Machine-learning estimates, not calculations

Au(100) deposited on Ni3Se2(10-11); surrogate r2SCAN+rVV10; work of separation W_sep 1.54 J/m2
Pd7Se4(010) deposited on CdP2(100); surrogate r2SCAN+rVV10 (remark: this method failed a lab check: work of separation); work of separation W_sep 1.55 J/m2
Pt6Si5(001) deposited on LaCu2(10-11); surrogate r2SCAN+rVV10; work of separation W_sep 2.78 J/m2
Ho(0001) deposited on Co2AlSi2(0001); surrogate r2SCAN+rVV10; work of separation W_sep 3.81 J/m2